Task: estimate the ML-r²SCAN+rVV10 result for Pm-3m NbO(100) on Cmcm FeAl6(111).
Answer: ΔΦ (NbO relative to FeAl<sub>6</sub>) -1.1 eV

Q: What does ML-r²SCAN+rVV10 give for Pnma Ir2Si(001) on Pnma Nb2C(100)?
A: The ΔΦ (Ir<sub>2</sub>Si relative to Nb<sub>2</sub>C) is 1.6 eV.

Q: What does ML-r²SCAN+rVV10 give for a hexagonal YCu<sub>5</sub>(0001)/fcc Cu(100) junction?
A: The ΔΦ (YCu<sub>5</sub> relative to Cu) is -0.1 eV.

Q: What does ML-r²SCAN+rVV10 give for a face-centered cubic Al(111)/NaCl-type InTe(111) junction?
A: The ΔΦ (Al relative to InTe) is -0.1 eV.

Task: estimate the ML-r²SCAN+rVV10 result for Fd-3m SrPd2(111) on Pm-3m TmTl(110).
Answer: ΔΦ (SrPd<sub>2</sub> relative to TmTl) -0.9 eV

Task: estimate the ML-r²SCAN+rVV10 result for a cubic ScPd<sub>3</sub>(111)/fcc Cu(110) junction.
Answer: ΔΦ (ScPd<sub>3</sub> relative to Cu) 0.0 eV

Q: What does ML-r²SCAN+rVV10 give for a rhombohedral Ni<sub>3</sub>S<sub>2</sub>(10-11)/tetragonal NbTe<sub>4</sub>(110) junction?
A: The ΔΦ (Ni<sub>3</sub>S<sub>2</sub> relative to NbTe<sub>4</sub>) is 0.7 eV.

Q: What does ML-r²SCAN+rVV10 give for an orthorhombic FeAl<sub>3</sub>Si<sub>2</sub>(001)/TiSi<sub>2</sub>(001) [Fddd] junction?
A: The ΔΦ (FeAl<sub>3</sub>Si<sub>2</sub> relative to TiSi<sub>2</sub>) is 1.0 eV.

Q: What does ML-r²SCAN+rVV10 give for Fm-3m TaC(100) on P-6m2 LiPd(10-10)?
A: The ΔΦ (TaC relative to LiPd) is -1.0 eV.

Task: estimate the ML-r²SCAN+rVV10 result for Im-3m Ta(110) on Fm-3m Rh(111).
Answer: ΔΦ (Ta relative to Rh) -0.2 eV

Task: estimate the ML-r²SCAN+rVV10 result for a cubic TiN(100)/hexagonal Re(0001) junction.
Answer: ΔΦ (TiN relative to Re) -2.3 eV

Q: What does ML-r²SCAN+rVV10 give for a hexagonal LaCu<sub>2</sub>(10-11)/cubic ScS(100) junction?
A: The ΔΦ (LaCu<sub>2</sub> relative to ScS) is 0.4 eV.

Task: estimate the ML-r²SCAN+rVV10 result for an orthorhombic Nb<sub>5</sub>B<sub>6</sub>(010)/antifluorite Ir<sub>2</sub>P(110) junction.
Answer: ΔΦ (Nb<sub>5</sub>B<sub>6</sub> relative to Ir<sub>2</sub>P) -1.1 eV

Task: estimate the ML-r²SCAN+rVV10 result for I41md NbAs(001) on Cmcm BaPd(010).
Answer: ΔΦ (NbAs relative to BaPd) 2.1 eV

Q: What does ML-r²SCAN+rVV10 give for a hexagonal Ti<sub>2</sub>InN(0001)/tetragonal NbP(101) junction?
A: The ΔΦ (Ti<sub>2</sub>InN relative to NbP) is 0.0 eV.

Task: estimate the ML-r²SCAN+rVV10 result for an orthorhombic NiGe(001)/hexagonal close-packed Os(0001) junction.
Answer: ΔΦ (NiGe relative to Os) -0.8 eV

Task: estimate the ML-r²SCAN+rVV10 result for a tetragonal Sn(110)/tetragonal NbAs(001) junction.
Answer: ΔΦ (Sn relative to NbAs) 0.4 eV

Task: estimate the ML-r²SCAN+rVV10 result for a hexagonal TaS<sub>2</sub>(0001)/rhombohedral PdCoO<sub>2</sub>(01-12) junction.
Answer: ΔΦ (TaS<sub>2</sub> relative to PdCoO<sub>2</sub>) 1.2 eV

Q: What does ML-r²SCAN+rVV10 give for a hexagonal BaAg<sub>5</sub>(10-10)/TiAl3-type NbGa<sub>3</sub>(001) junction?
A: The ΔΦ (BaAg<sub>5</sub> relative to NbGa<sub>3</sub>) is -0.8 eV.

Task: estimate the ML-r²SCAN+rVV10 result for a B2 PrHg(110)/face-centered cubic Al(110) junction.
Answer: ΔΦ (PrHg relative to Al) -0.9 eV

Task: estimate the ML-r²SCAN+rVV10 result for an orthorhombic PtSi(011)/tetragonal TiH<sub>2</sub>(112) junction.
Answer: ΔΦ (PtSi relative to TiH<sub>2</sub>) 1.7 eV

Q: What does ML-r²SCAN+rVV10 give for a face-centered cubic Pt(111)/tetragonal Ti<sub>2</sub>N(110) junction, fit 2?
A: The ΔΦ (Pt relative to Ti<sub>2</sub>N) is 2.3 eV.

Q: What does ML-r²SCAN+rVV10 give for a CaF2-type NiSi<sub>2</sub>(110)/MgCu2-type ScNi<sub>2</sub>(110) junction?
A: The ΔΦ (NiSi<sub>2</sub> relative to ScNi<sub>2</sub>) is 0.5 eV.

Q: What does ML-r²SCAN+rVV10 give for a cubic YH<sub>2</sub>(111)/tetragonal Hf<sub>3</sub>Ge<sub>2</sub>(100) junction?
A: The ΔΦ (YH<sub>2</sub> relative to Hf<sub>3</sub>Ge<sub>2</sub>) is -0.6 eV.

Task: estimate the ML-r²SCAN+rVV10 result for a body-centered cubic Li(100)/orthorhombic MoGe<sub>2</sub>(001) junction.
Answer: ΔΦ (Li relative to MoGe<sub>2</sub>) -1.5 eV

Q: What does ML-r²SCAN+rVV10 give for a CaF2-type NiSi<sub>2</sub>(110)/D03 LaMg<sub>3</sub>(111) junction?
A: The ΔΦ (NiSi<sub>2</sub> relative to LaMg<sub>3</sub>) is 1.6 eV.

Task: estimate the ML-r²SCAN+rVV10 result for a CrB-type NiB(111)/cubic YSb(100) junction.
Answer: ΔΦ (NiB relative to YSb) 1.3 eV

Q: What does ML-r²SCAN+rVV10 give for a D0a Cu<sub>3</sub>Al(100)/hexagonal Be(10-10) junction?
A: The ΔΦ (Cu<sub>3</sub>Al relative to Be) is 0.3 eV.

Task: estimate the ML-r²SCAN+rVV10 result for an orthorhombic PtSi(100)/orthorhombic MoGe<sub>2</sub>(001) junction.
Answer: ΔΦ (PtSi relative to MoGe<sub>2</sub>) 0.8 eV

Q: What does ML-r²SCAN+rVV10 give for a full-Heusler Co<sub>2</sub>FeAl(111)/hexagonal Zn(0001) junction?
A: The ΔΦ (Co<sub>2</sub>FeAl relative to Zn) is -0.2 eV.

Task: estimate the ML-r²SCAN+rVV10 result for a hexagonal Mg(0001)/FeB-type TiB(001) junction, fit 3.
Answer: ΔΦ (Mg relative to TiB) 0.1 eV

Q: What does ML-r²SCAN+rVV10 give for a body-centered cubic K(110)/TiSi<sub>2</sub>(111) [Fddd] junction?
A: The ΔΦ (K relative to TiSi<sub>2</sub>) is -2.1 eV.